# Neural-network predictions for known or invented materials

monoclinic Cu2CdGeTe2Se2 (C2, #5), substitutional nitrogen impurity at the selenium site (N_Se) by ML-r2SCAN+rVV10 with HSE06 band edges (remark: further charges may be stable) -> ε(0/-) − Ev 0.02 eV
CdS(0001)A (P6_3mc)/Ba3In2O6(001) (I4/mmm) stack by ML-r2SCAN+rVV10 (remark: this method failed a lab check) -> work per unit area to separate the interface into two free surfaces 0.88 J/m2
orthorhombic CuFeTeO5F (Pna2_1, #33), (010)-oriented surface, from the bulk band edges by ML-HSE06 -> ionization potential 8.58 eV
trigonal SnSe2 (P-3m1, #164), substitutional molybdenum impurity at the tin site (Mo_Sn), in the growth regime where the defect forms most readily by ML-r2SCAN+rVV10 with HSE06 band edges (remark: further charges may be stable) -> defect formation enthalpy with the Fermi energy at midgap 0.86 eV
rhombohedral ZrV2O7 (R-3, #148) by ML-r2SCAN+U -> high-frequency dielectric constant 3.80
NaNO3(10-14) (R-3c) contacted by YH2(111) (Fm-3m) by ML-r2SCAN+rVV10 with HSE06 band edges (remark: this method failed a lab check) -> Ec − EF at the interface 0.68 eV
tetragonal Al3Rh2Au2 (I4/mmm, #139) by ML-r2SCAN -> formation enthalpy -0.71 eV per atom
tetragonal Nb8MoC9 (I4/mmm, #139) by ML-PBEsol -> estimated energy band gap 0.00 eV